Rough figures, taken from calculations and perturbed at random

compound  symmetry  system  method  transition level above valence band (0/-1) [eV]
wurtzite GaN  P63mc  substitutional C on the Ga sublattice next to C at a Ga site  approximate HSE06  2.63